Neural-network predictions:

ML-r2SCAN gives Hf2Ag3SnP3O15 [C2/c] an electron effective mass of 0.53 mₑ.
ML-r2SCAN gives Ba2Cu(PO4)2 [C2/m] an electron effective mass of 12.9 mₑ.
ML-r2SCAN gives LuAs7O19 [P-6c2] an electron effective mass of 0.43 mₑ.
ML-r²SCAN+rVV10 predicts that AuBiI4 [I-4] has an electron effective mass of 0.57 mₑ.
ML-r2SCAN predicts that Ge6As2P6Se3 [P31m] has an electron effective mass of 0.39 mₑ.
ML-r2SCAN predicts that Fr2AgF3 (francium silver fluoride) [C2/m] has an electron effective mass of 0.51 mₑ.
ML-r²SCAN+rVV10 gives Ga2ZrBr6 (gallium zirconium bromide) [P2_1/c] an electron effective mass of 2.38 mₑ.
ML-r²SCAN+rVV10 predicts that Cs2KGdBr6 (cesium potassium gadolinium bromide) [Fm-3m] has an electron effective mass of 17.5 mₑ.
ML-r2SCAN gives Cs2RbPaO4 (cesium rubidium protactinium oxide) [P2/m] an electron effective mass of 1.02 mₑ.
ML-r²SCAN+U predicts that CaCu2(BO3)2 [F222] has an electron effective mass of 5.8 mₑ.
ML-r2SCAN predicts that CaBi2S4 (calcium bismuth sulfide) [Pnma] has an electron effective mass of 0.53 mₑ.
ML-r2SCAN gives Na4SrCa3P4 (sodium strontium calcium phosphide) [P6_3/mmc] an electron effective mass of 0.51 mₑ.